According to ML-r2SCAN, Ga2GeMgO6 in P1, #1 has a vibrational free energy F_vib at T = 200 K of 68.7 meV/atom.
According to ML-r2SCAN, ordered Si2Ga2.5Al0.5 in P-1, #2 (remark: probably metallic, and in good metals electrons carry most of the heat) has a κ_L,min of 0.92 W m⁻¹ K⁻¹.
According to ML-r2SCAN shifted to the HSE06 gap, Ga3MgO8Ta in P2/c, #13 has an Abbe number V_d of 41.3.
According to ML-r2SCAN, EuIn2C2 in P-3m1 has a 633 nm reflectance of 33.2 %.
According to ML-r2SCAN, Ca3Ga4Cr4 in C2/m has an elastic stiffness constant C11 of 103 GPa.
At the ML-r2SCAN level, Ga2NbZr in Cmcm, #63 shows an ε_2^inter(1.25 eV) of 26.1.
According to ML-r2SCAN, Lu10Pd3Sb3 in P-62m, #189 has an imaginary relative permittivity (2nk) at 633 nm of 14.8.
At the ML-r2SCAN level, Ba3Bi2O18Si6 in Cmce, #64 shows a Pugh's ratio B/G of 1.97.
At the ML-r2SCAN + spin-orbit coupling level, Mg14Ni21Rh5Sb26Ta11 in R3, #146 shows a spin-orbit-induced spin splitting in the conduction band of 0.6 meV.
At the ML-r2SCAN level, Na3NpBi2PbS11 in C2/m shows a net magnetization of 0.001 μB/atom.
At the ML-r2SCAN+rVV10 level, the Mn3Ga (001)/ZnWO4 (110) interface shows a dipole-induced potential shift at the interface of -1.01 eV.
According to ML-r2SCAN+rVV10, ordered Cd2PI0.5Br0.5 in R-3m, #166 has a ΔE(VB1–VB2) of 0.001 eV.
At the ML-r2SCAN level, Ba3Ra4Y3 in Amm2, #38 shows an ε_2^inter(3 eV) of 5.01.
At the ML-r2SCAN level, IrPd4PtRhSn in Pm, #6 shows a net magnetization of 0.053 T.
At the ML-r2SCAN level, CrCuO4Y in P4122, #91 shows a T_CW of -76 K.
According to ML-r2SCAN, MoPt6Tb2 in Pbam, #55 has an ε_2^inter(5 eV) of 9.1.
According to ML-HSE06, BKO8Si3 in P1, #1 has an estimated E_g^dir of 7.31 eV.
According to ML-HSE06, ordered Ta0.25Nb0.75BiO4 in P1, #1 has a net magnetization of 0.000 μB/atom.
According to ML-r2SCAN, Al2CrO5 in Cmcm, #63 has a cell volume per atom of 9.79 Å3/atom.
At the ML-r2SCAN+rVV10 level, the LaZn (110)/Mo2N (001) interface, lattice match 2 shows a CPD of -0.60 eV.
According to ML-DD-RSH-CAM, a zirconium-on-lanthanum substitution in LaSbSrTe in R3m, #160 (remark: further charges may be stable) has a (+1/0) level's depth below the conduction band minimum of 0.01 eV.
At the ML-HSE06, of the electrons alone, at long wavelengths level, O12Pb4SnZr3 in Cm, #8 shows a refractive index n of 2.26.
According to ML-r2SCAN+U+rVV10, Cl6Li2Mn in R-3, #148 has a m*_DOS,h of 4.3 mₑ.
According to ML-r2SCAN+rVV10, an In2MgP4Sr2(010) slab in C2/m, #12 (from the bulk band edges) has an E_vac − E_CBM of 3.04 eV.